Approximate values from a learned model.

Compound  Symmetry  Functional  Remark  Glass limit of κ_lat [W/(m·K)]
Zr2Al2Ge2IrS9  Pnma  ML-r²SCAN  probably metallic, and in good metals electrons carry most of the heat  0.70
ScZr2Au  P4mm  ML-r²SCAN  probably metallic, and in good metals electrons carry most of the heat  0.64
Ac3AuZn  P21/m  ML-r²SCAN  probably metallic, and in good metals electrons carry most of the heat  0.26
ZrV6P4  P-6m2, #187  ML-r²SCAN  probably metallic, and in good metals electrons carry most of the heat  1.5
La2Rh2Sn3  C2/m, #12  ML-r²SCAN  probably metallic, and in good metals electrons carry most of the heat  0.54
Hf2GeN4  Pnma, #62  ML-r²SCAN  -  1.4
Mg6PtO8  Fm-3m, #225  ML-r²SCAN  -  1.9
Hf4Co3Pt  R-3m, #166  ML-r²SCAN  probably metallic, and in good metals electrons carry most of the heat  0.76
Ba2Pt3AgZn4  P-4m2, #115  ML-r²SCAN  probably metallic, and in good metals electrons carry most of the heat  0.45
AgAu2Zn4  R-3m  ML-r²SCAN  probably metallic, and in good metals electrons carry most of the heat  0.52
La2TiGe4Ru5Rh3  P-4m2  ML-r²SCAN  probably metallic, and in good metals electrons carry most of the heat  0.9
Y8Zn2Ga  C2/m, #12  ML-r²SCAN  probably metallic, and in good metals electrons carry most of the heat  0.51
Pd4Ti3Ru  I4/mmm, #139  ML-r²SCAN  probably metallic, and in good metals electrons carry most of the heat  1.0
CdGeAsP  Cc, #9  ML-r²SCAN+rVV10  -  0.67
Zr2ZnRu3  Cmmm, #65  ML-r²SCAN  probably metallic, and in good metals electrons carry most of the heat  1.0
SnB2O3Cl2  P31m, #157  ML-r²SCAN  -  1.0
MoPt6In  P4/mmm  ML-r²SCAN  probably metallic, and in good metals electrons carry most of the heat  0.77
NiAsO(BO3)  Pc  ML-r²SCAN+U  -  1.3
TiTa2Au  Pbam, #55  ML-r²SCAN  probably metallic, and in good metals electrons carry most of the heat  0.73
Sc2MgN  Cmcm, #63  ML-r²SCAN  probably metallic, and in good metals electrons carry most of the heat  1.2
Ca5Ni4  I-4m2  ML-r²SCAN  probably metallic, and in good metals electrons carry most of the heat  0.61
MgLa2ZrN4  Cmcm, #63  ML-r²SCAN  -  1.0
Ti2NiPdCu2Nb2  P-4m2  ML-r²SCAN  probably metallic, and in good metals electrons carry most of the heat  0.9
Ga2Se2Te  Cmcm  ML-r²SCAN  -  0.41